Estimates for ideal, clean interfaces

surrogate r2SCAN+rVV10 run on cubic LiZn (110) deposited on cubic PbSe (100) (remark: this method failed a lab check: work of separation) finished: work of separation = 1.1 J/m²
surrogate r2SCAN+rVV10 run on Pnma GdScO3(100) on F-43m SiGe(110) finished: work of separation = 1.9 J/m²
surrogate r2SCAN+rVV10 run on Fm-3m Cu(110) on Pnma PtSi(101) finished: work of separation = 2.9 J/m²
surrogate r2SCAN+rVV10 run on cubic LuIr2 (110) deposited on cubic YH2 (110) finished: work of separation = 3.2 J/m²
surrogate r2SCAN+rVV10 run on monoclinic Nb2Se (001) deposited on cubic La (111) finished: work of separation = 1.8 J/m²
surrogate r2SCAN+rVV10 run on trigonal Ta2C (01-11) deposited on monoclinic Te2O5 (001) (remark: this method failed a lab check: work of separation) finished: work of separation = 3.4 J/m²
surrogate r2SCAN+rVV10 run on P63/mmc Ti2AlN(0001) on P3121 BeF2(10-10) (remark: this method failed a lab check: work of separation) finished: work of separation = 1.5 J/m²
surrogate r2SCAN+rVV10 run on orthorhombic Ir3Si4 (100) deposited on cubic Si (100) (remark: this method failed a lab check: work of separation) finished: work of separation = 3.5 J/m²
surrogate r2SCAN+rVV10 run on cubic MgAu (111) deposited on cubic AlAs (110) (remark: this method failed a lab check: work of separation) finished: work of separation = 1.2 J/m²
surrogate r2SCAN+rVV10 run on hexagonal AlTi4N3 (0001) deposited on cubic GaAs (111)B (remark: this method failed a lab check: work of separation) finished: work of separation = 3.7 J/m²
surrogate r2SCAN+rVV10 run on orthorhombic Ta3N5 (110) deposited on trigonal SrSb2O6 (10-12) finished: work of separation = 1.6 J/m²
surrogate r2SCAN+rVV10 run on rhombohedral PtCoO2 (0001) deposited on trigonal SrMg2N2 (0001) (remark: this method failed a lab check: work of separation) finished: work of separation = 3.1 J/m²
surrogate r2SCAN+rVV10 run on Pm-3m SmRh(110) on F-43m ZrCoBi(110) (remark: this method failed a lab check: work of separation) finished: work of separation = 2.7 J/m²
surrogate r2SCAN+rVV10 run on I4/mmm NbGa3(112) on Pnma LaBO3(100) (remark: this method failed a lab check: work of separation) finished: work of separation = 1 J/m²
surrogate r2SCAN+rVV10 run on cubic Rh (100) deposited on rhombohedral RbHoS2 (0001) (remark: this method failed a lab check: work of separation) finished: work of separation = 0.4 J/m²
surrogate r2SCAN+rVV10 run on tetragonal Sr3Ti2O7 (001) deposited on rhombohedral NaTmS2 (10-14) finished: work of separation = 1.3 J/m²
surrogate r2SCAN+rVV10 run on tetragonal TaO2 (100) deposited on cubic PdAs2 (111) finished: work of separation = 1.1 J/m²
surrogate r2SCAN+rVV10 run on cubic Au (100) deposited on orthorhombic NiSb2 (101) finished: work of separation = 1.8 J/m²
surrogate r2SCAN+rVV10 run on P6/mmm MgB2(10-11) on R-3m MgAl2Se4(0001) (remark: this method failed a lab check: work of separation) finished: work of separation = 0.3 J/m²
surrogate r2SCAN+rVV10 run on Fm-3m TaN(100) on P4/mmm FePd(001) finished: work of separation = 3.6 J/m²
surrogate r2SCAN+rVV10 run on cubic RuTe2 (100) deposited on cubic Na3OCl (110) finished: work of separation = 0.6 J/m²
surrogate r2SCAN+rVV10 run on α-MoB-structured MoB (110) covered by Ti (0001) (remark: this method has passed no lab check, and failed one on pairs that react) finished: work of separation = 4.9 J/m²
surrogate r2SCAN+rVV10 run on rutile-structured MgF2 (110) covered by Bi (0001) (remark: this method failed a lab check: a work of adhesion's change between two substrates) finished: work of separation = 0.3 J/m²
surrogate r2SCAN+rVV10 run on cubic Nb3Ge (110) deposited on cubic Fe (110) finished: work of separation = 4.4 J/m²
surrogate r2SCAN+rVV10 run on Fdd2 Y3Ge5(001) on Im-3m Na(110) finished: work of separation = 1 J/m²
surrogate r2SCAN+rVV10 run on cubic HoTl (111) deposited on cubic CdTe (111)B (remark: this method failed a lab check: work of separation) finished: work of separation = 1.6 J/m²
surrogate r2SCAN+rVV10 run on cubic HfRu (110) deposited on cubic Pr2O3 (110) (remark: this method failed a lab check: work of separation) finished: work of separation = 1.9 J/m²
surrogate r2SCAN+rVV10 run on tetragonal Ta2B (101) deposited on cubic NbIr3 (110) finished: work of separation = 7.3 J/m²
surrogate r2SCAN+rVV10 run on P-3m1 La2O2S(0001) on Fm-3m NiO(100) finished: work of separation = 0.9 J/m²
surrogate r2SCAN+rVV10 run on Fm-3m MgS(100) on I4/mmm SrO2(001) finished: work of separation = 1 J/m²
surrogate r2SCAN+rVV10 run on orthorhombic Ni2Si (100) deposited on cubic SrHg (110) finished: work of separation = 2.3 J/m²
surrogate r2SCAN+rVV10 run on P6/mmm LaCu2(10-11) on Fm-3m Al(111) finished: work of separation = 2.3 J/m²